- Ag(111) bonded to CeO2(111): ML-r2SCAN+rVV10 (remark: this method failed a lab check) work of separation W_sep 0.88 J m-2
- Ir(111) bonded to β-silicon nitride-structured Si3N4(10−10): ML-r2SCAN+rVV10 (remark: this method failed a lab check) work of separation W_sep 2.42 J m-2
- Cr(110) bonded to LaGaO3(120): ML-r2SCAN+rVV10 (remark: this method failed a lab check) work of separation W_sep 2.25 J m-2
- Re(0001) bonded to O-terminated PtCoO2(0001): ML-r2SCAN+rVV10 (remark: this method failed a lab check) work of separation W_sep 3.94 J m-2
- Tl(0001) bonded to B-terminated MgB2(0001): ML-r2SCAN+rVV10 (remark: this method failed a lab check) work of separation W_sep 1.89 J m-2
- Ag(001) bonded to Ta-terminated Ta2B(001): ML-r2SCAN+rVV10 (remark: this method failed a lab check) work of separation W_sep 3.16 J m-2
- CuAu(101) on GeO2(101) (rutile structure): ML-r2SCAN+rVV10 (remark: this method failed a lab check) work of separation W_sep 1.15 J m-2
- CoAl(110) bonded to HfSi(111): ML-r2SCAN+rVV10 (remark: this method failed a lab check) work of separation W_sep 3.30 J m-2
- Pb(001) bonded to Mg2SiO4(100): ML-r2SCAN+rVV10 (remark: this method failed a lab check) work of separation W_sep 0.50 J m-2
- NiAl(110) bonded to Y2O3(110): ML-r2SCAN+rVV10 (remark: this method failed a lab check) work of separation W_sep 1.32 J m-2
- Cd(0001) bonded to B-terminated VB2(0001): ML-r2SCAN+rVV10 (remark: this method failed a lab check) work of separation W_sep 1.68 J m-2
- Al(111) on Ni2Si(210) (Co2Si structure): ML-r2SCAN+rVV10 (remark: this method failed a lab check) work of separation W_sep 2.94 J m-2
- Ni(111) bonded to Nb-terminated Nb2AlC(0001): ML-r2SCAN+rVV10 (remark: this method failed a lab check) work of separation W_sep 5.38 J m-2
- Sn(100) bonded to TaB(111): ML-r2SCAN+rVV10 (remark: this method failed a lab check) work of separation W_sep 2.26 J m-2
- Pb(111) on YAlO3(010) (orthorhombic perovskite structure): ML-r2SCAN+rVV10 (remark: this method failed a lab check) work of separation W_sep 1.20 J m-2
- AgMg(110) bonded to LiTaO3(10−10): ML-r2SCAN+rVV10 (remark: this method failed a lab check) work of separation W_sep 1.04 J m-2
- Ir(001) bonded to N-terminated Ta2N(0001): ML-r2SCAN+rVV10 (remark: this method failed a lab check) work of separation W_sep 3.23 J m-2
- Ni(001) bonded to NaF(110): ML-r2SCAN+rVV10 (remark: this method failed a lab check) work of separation W_sep 0.76 J m-2
- Al3Sc(111) on PtSi(011) (MnP structure): ML-r2SCAN+rVV10 (remark: this method failed a lab check) work of separation W_sep 2.38 J m-2
- Ni(111) bonded to W2B(101): ML-r2SCAN+rVV10 (remark: this method failed a lab check) work of separation W_sep 4.98 J m-2
- Sb(0001) bonded to SnO2(110): ML-r2SCAN+rVV10 (remark: this method failed a lab check) work of separation W_sep 0.68 J m-2
- Rh(001) bonded to Mo2C(111): ML-r2SCAN+rVV10 (remark: this method failed a lab check) work of separation W_sep 4.59 J m-2
- Ir(111) bonded to AlF3(01−12): ML-r2SCAN+rVV10 (remark: this method failed a lab check) work of separation W_sep 0.38 J m-2
- Al3Sc(111) bonded to Mo2C(110): ML-r2SCAN+rVV10 (remark: this method failed a lab check) work of separation W_sep 3.64 J m-2
- Cu(001) bonded to TiSi(001): ML-r2SCAN+rVV10 (remark: this method failed a lab check) work of separation W_sep 3.08 J m-2
- Fe(110) bonded to LaGaO3(120): ML-r2SCAN+rVV10 (remark: this method failed a lab check) work of separation W_sep 1.86 J m-2
- Cd(0001) on Ti-ended Ti2SnC(0001) (211 MAX structure): ML-r2SCAN+rVV10 (remark: this method failed a lab check) work of separation W_sep 2.96 J m-2
- Sb(0001) bonded to PtSi(011): ML-r2SCAN+rVV10 (remark: this method failed a lab check) work of separation W_sep 0.92 J m-2
- Al(001) on SiO2(100) (rutile structure): ML-r2SCAN+rVV10 (remark: this method failed a lab check) work of separation W_sep 0.19 J m-2
- W(110) on B-ended TaB2(0001) (aluminium diboride structure): ML-r2SCAN+rVV10 (remark: this method failed a lab check) work of separation W_sep 5.20 J m-2
- Sc(0001) bonded to CaWO4(112): ML-r2SCAN+rVV10 (remark: this method failed a lab check) work of separation W_sep 2.58 J m-2
- Na(110) bonded to Bi2O3(010): ML-r2SCAN+rVV10 (remark: this method failed a lab check) work of separation W_sep 0.71 J m-2